Machine-learning estimates, not calculations

| crystal | symmetry | system | theory | remark | result |
|---|---|---|---|---|---|
| quartz-type GeO2 | - | Zn_Ge-N_i complex | surrogate HSE06 | shallow levels aren't counted | transition level below conduction band (+3/+2) 5.39 eV |
| zinc-blende ZnS | F-43m | Sr replacing a Zn atom beside Sb in place of one Zn atom | ML-HSE06 | shallow levels aren't counted | energy of the 0/-1 transition below the conduction band bottom 0.81 eV |
| 4H-SiC | - | V_Si defect directly beside P on the Si sublattice | estimated HSE06 | shallow levels aren't counted | -1/-2 transition level relative to the CBM (downward) 0.82 eV |
| wurtzite AlN | - | 1NN complex of one B atom in place of a host Al atom with an extra C atom between lattice sites | surrogate HSE06 | shallow levels aren't counted | distance of the +4/+2 level below the conduction band 4.99 eV |
| zinc-blende BAs | - | 1NN complex of Zr substituting for B with the P-on-B substitution | ML-HSE06 | shallow levels aren't counted | depth of the +1/0 level below the CBM 0.02 eV |
| rock-salt MgO | - | interstitial Mg atom immediately neighbouring a single Ca atom replacing Mg | ML-HSE06 | shallow levels aren't counted | +1/0 thermodynamic level below the CBM 0.75 eV |
| polar orthorhombic HfO2 | - | complex of the Sn-on-Hf substitution and substitutional Sr on the Hf site at nearest-neighbour separation | estimated HSE06 | shallow levels aren't counted | charge transition level (-2/-4) below the conduction band minimum 1.15 eV |
| wurtzite GaN | - | Be on Ga's site next to interstitial Ga | ML-HSE06 | shallow levels aren't counted | transition level below conduction band (+2/0) 0.26 eV |
| α-Al2O3 | R-3c | C_O substitution paired with K replacing an Al atom | ML-predicted HSE06 | shallow levels aren't counted | CBM-referenced depth of ε(+6/+5) 7.94 eV |
| zinc-blende SiGe | - | Be_Ge-Si_i complex, an ordered alloy | estimated HSE06 | shallow levels aren't counted | transition level below conduction band (+1/0) 0.96 eV |
| bixbyite In2O3 | Ia-3 | Te substituting for O and the W_In substitutional defect on neighbouring sites | ML-HSE06 | shallow levels aren't counted | CBM-referenced depth of ε(+5/+3) 2.07 eV |
| tetragonal SrTiO3 | - | indium on the strontium site next to manganese replacing a strontium atom | ML-predicted HSE06 | shallow levels aren't counted | energy of the +2/+1 transition below the conduction band bottom 2.23 eV |
| α-quartz SiO2 | - | Li on the Si site next to a missing O atom | estimated HSE06 | shallow levels aren't counted | distance of the -2/-3 level below the conduction band 1.71 eV |
| crystalline InGaZnO4, with Ga and Zn ordered in rows | - | N_O-Zn_Ga complex | ML-HSE06 | shallow levels aren't counted | energy of the +3/-1 transition below the conduction band bottom 1.37 eV |
| beta-Si3N4 | P63/m | Br at a N site next to Nb at a Si site | ML-predicted HSE06 | shallow levels aren't counted | +2/+1 thermodynamic level below the CBM 3.28 eV |
| hafnon (HfSiO4) | - | La on Hf's site next to a vacancy of Si | ML-predicted HSE06 | shallow levels aren't counted | energy of the 0/-1 transition below the conduction band bottom 6.04 eV |